Surrogate-model predictions

When the P vacancy immediately neighbouring the Mo-on-In substitution in zinc-blende InP is calculated with ML-estimated HSE06 (remark: shallow levels aren't counted), the +3/+2 level relative to the VBM is 0.04 eV. When C on O's site next to interstitial H in zircon-type HfSiO4 is calculated with ML-predicted HSE06, the charge-neutral pair binding energy is 4.89 eV. We ran ML-predicted HSE06 on a nearest-neighbor pair of rhenium replacing a tungsten atom and fluorine replacing a selenium atom in 2H-WSe2 (remark: shallow levels aren't counted) and found that its E(+1/0) − E_VBM is 0.59 eV. We ran estimated HSE06 on an O_i interstitial beside a sodium atom occupying a zirconium site in monoclinic ZrO2 and found that its binding energy with the Fermi level at the host's own trapped hole's level is 0.58 eV. We ran estimated HSE06 on a Se_O substitution beside Nb at a Si site in α-quartz SiO2 and found that its charge-conserving binding energy for Nb_Si(+1) + Se_O(+2) → Nb_Si–Se_O(+3) is -0.21 eV. We ran estimated HSE06 on scandium substituting for aluminum paired with an iron atom at an interstitial site in wurtzite AlN (space group P63mc) (remark: shallow levels aren't counted) and found that its transition level above valence band (+1/0) is 3.28 eV. When a complex of a F_O substitution and Nb on the La site in hexagonal La2O3 is calculated with surrogate HSE06 (remark: shallow levels aren't counted), the -1/-2 level, VBM-referenced is 4.99 eV. We ran ML-HSE06 on a nearest-neighbor pair of substitutional palladium on the silicon sublattice and gallium replacing a carbon atom in 4H-SiC (space group P63mc) and found that its binding energy (positive if they attract) (Ga_C(-1) + Pd_Si(-1) → Ga_C–Pd_Si(-2)) is 0.02 eV. We ran estimated HSE06 on Ga on Zn's site next to Hf on Zn's site in wurtzite ZnO and found that its binding energy of the complex formed via Ga_Zn(+1) + Hf_Zn(+2) → Ga_Zn–Hf_Zn(+3) is -0.87 eV. We ran estimated HSE06 on Al on C's site next to vanadium (V, which isn't a vacancy) on C's site in C (space group Fd-3m) and found that its binding energy E_b for neutral pair from neutral constituents (isolated defects minus complex) is 2.65 eV. When Se migration by the interstitial mechanism in LaAlO3 (space group R-3c) (rhombohedral, charge +2) is calculated with ML-estimated r2SCAN, the activation energy for migration is 1.57 eV. When a vacancy on the O site paired with a Cr interstitial in bixbyite In2O3 (space group Ia-3) is calculated with ML-estimated HSE06 (remark: shallow levels aren't counted), the ε(+5/+4) above the valence band maximum is 0.82 eV. We ran surrogate HSE06 on the La_Al-Li_Al complex in α-Al2O3 (space group R-3c) and found that its binding energy associated with La_Al(+1) + Li_Al(+1) → La_Al–Li_Al(+2) is 1.13 eV. We ran estimated HSE06 on Ge in place of one In atom paired with a V_As vacancy in CuAu-type InGaAs2 (an ordered alloy) and found that its binding energy evaluated at the conduction band's bottom is -0.05 eV. We ran ML-estimated r2SCAN on the interstitial Sn atom [0] in Y3Al5O12 (space group Ia-3d) (garnet) and found that its activation energy for migration is 0.7 eV. We ran ML-estimated r2SCAN on Ga(i) carrying total charge -1 in AlAs (space group F-43m) (zinc-blende) and found that its long-range migration barrier is 1.08 eV. When Ge occupying one Mg site with the Ti-on-Mg substitution as its nearest neighbour in periclase (MgO) is calculated with ML-predicted HSE06, the neutral-state association energy is 0.37 eV. When substitutional I on the O site with a single B atom replacing Hf as its nearest neighbour in monoclinic HfO2 is calculated with ML-predicted HSE06, the binding energy when E_F lies at the conduction band's bottom is 2.19 eV. When Cl(Si) diffusing via V(Si) in CoSi2 (fluorite-type) is calculated with ML-r2SCAN, the migration enthalpy is 1.88 eV. We ran estimated HSE06 on a complex of an interstitial vanadium atom and Nb incorporated on the In sublattice in GaInO4Zn (space group P2/m) (an ordered alloy) and found that its binding energy (positive if they attract) (between neutral defects) is 0.5 eV. We ran surrogate HSE06 on beryllium at a boron site next to a potassium atom occupying a boron site in hexagonal BN and found that its binding energy (positive if they attract) (Be_B(-1) + K_B(-1) → Be_B–K_B(-2)) is -0.04 eV. We ran ML-r2SCAN on phosphorus hopping via vacancies in GaN (space group P63mc) (wurtzite, on Ga's site, paired with a vacancy of Ga, charge -1) and found that its energy barrier for diffusion (excluding formation) is 3.52 eV. We ran estimated HSE06 on a nearest-neighbor pair of a Nb_Ga substitution and Br on the As site in zinc-blende GaAs and found that its binding energy associated with Br_As(+2) + Nb_Ga(0) → Br_As–Nb_Ga(+2) is 0.5 eV. When the C_Zn–V_Zn complex with charge 0 in zinc-blende ZnTe is calculated with estimated r2SCAN, the energy barrier for diffusion (excluding formation) is 2.45 eV. We ran estimated HSE06 on P on Se's site next to interstitial Cl in zinc-blende ZnSe and found that its neutral-state association energy is 1.57 eV. We ran ML-estimated HSE06 on Ta_Sc + V_Sc complex [-1] in Sc2O3 (space group Ia-3) (bixbyite) and found that its energy barrier for diffusion (excluding formation) is 3.38 eV. When the 1NN complex of interstitial Ce with interstitial H in ceria (CeO2) is calculated with ML-predicted HSE06, the association energy for Ce_i(+1) + H_i(0) → Ce_i–H_i(+1) is 0.49 eV. We ran ML-estimated HSE06 on Al on Si's site next to interstitial Mn in silicon (remark: shallow levels aren't counted) and found that its thermodynamic charge transition level (+1/0) from the valence band is 0.88 eV. When Ni migration by the interstitial mechanism in BAs (space group F-43m) (zinc-blende, charge +2) is calculated with surrogate r2SCAN, the migration energy is 1.61 eV. When the I_N substitutional defect directly beside a vacancy on the Si sublattice in beta-Si3N4 is calculated with estimated HSE06 (remark: shallow levels aren't counted), the transition level above valence band (-2/-3) is 4.46 eV. When an interstitial C atom and a single Ga atom replacing Ge side by side in alpha-Ge is calculated with estimated HSE06, the charge-conserving binding energy for Ga_Ge(-1) + C_i(+1) + h⁺ → Ga_Ge–C_i(+1) is 0.81 eV. When a complex of boron on the beryllium site and indium at a beryllium site in wurtzite BeO is calculated with ML-estimated HSE06, the binding energy (positive if they attract) (Fermi level at mid-gap) is -0.5 eV.